Approximate values from a learned model for known or invented materials.

Within ML-r2SCAN+rVV10 shifted to the HSE06 gap, KPbSbS3 (space group P21/m) is found to have a predicted excess of the optical onset over the energy gap of 0.267 eV.